Estimates for ideal, clean interfaces

* P63/mmc PtSn(10-11) on I-42d ZnGeAs2(110): ML-predicted r²SCAN+rVV10 (remark: this method failed a lab check: work of separation) work of interfacial separation 1.75 J/m^2
* Pm-3m TiTc(100) on Pnma NdBO3(101): ML-predicted r²SCAN+rVV10 (remark: this method failed a lab check: work of separation) work of interfacial separation 1.28 J/m^2
* tetragonal MoO$_2$(001) deposited on cubic ScS(100): ML-predicted r²SCAN+rVV10 work of interfacial separation 1.74 J/m^2
* TiSi$_2$(001) [Cmcm] deposited on hexagonal Lu(0001): ML-predicted r²SCAN+rVV10 work of interfacial separation 3.31 J/m^2
* cubic YbHg(111) deposited on tetragonal Gd$_2$BiO$_2$(103): ML-predicted r²SCAN+rVV10 work of interfacial separation 1.13 J/m^2
* Fd-3m MgCu2(111) on P-3m1 PtSe2(0001): ML-predicted r²SCAN+rVV10 work of interfacial separation 1.26 J/m^2
* rhombohedral As(0001) deposited on cubic LaNi$_2$(111): ML-predicted r²SCAN+rVV10 work of interfacial separation 1.72 J/m^2
* Ce(001)/VN(110) (rock salt structure): ML-predicted r²SCAN+rVV10 (remark: this method has passed no lab check, and failed one on pairs that react) work of separation (WoS) 3.68 J/m^2
* P63/mmc Os(10-10) on P6/mmm LaZn5(11-21): ML-predicted r²SCAN+rVV10 work of interfacial separation 3.77 J/m^2
* Pm-3m PrHg(110) on F-43m SiC(110): ML-predicted r²SCAN+rVV10 (remark: this method failed a lab check: work of separation) work of interfacial separation 2.51 J/m^2
* rhombohedral Y$_6$WO$_{12}$(10$\bar{1}$1) deposited on tetragonal Ag$_2$BaGeS$_4$(110): ML-predicted r²SCAN+rVV10 work of interfacial separation 1.52 J/m^2
* hexagonal Mg(10$\bar{1}$0) deposited on orthorhombic BaI$_2$(001): ML-predicted r²SCAN+rVV10 (remark: this method failed a lab check: work of separation) work of interfacial separation 0.35 J/m^2
* P21/c MoO2(10-1) on P-3m1 Sb2Te(0001): ML-predicted r²SCAN+rVV10 work of interfacial separation 0.29 J/m^2
* cubic Ta(110) deposited on monoclinic HfO$_2$(11$\bar{1}$): ML-predicted r²SCAN+rVV10 (remark: this method failed a lab check: work of separation) work of interfacial separation 2.09 J/m^2
* hexagonal AlTi$_4$N$_3$(0001) deposited on monoclinic ZnV$_2$O$_6$(10$\bar{1}$): ML-predicted r²SCAN+rVV10 (remark: this method failed a lab check: work of separation) work of interfacial separation 4.39 J/m^2
* orthorhombic LaRh(001) deposited on tetragonal MgH$_2$(110): ML-predicted r²SCAN+rVV10 (remark: this method failed a lab check: work of separation) work of interfacial separation 1.39 J/m^2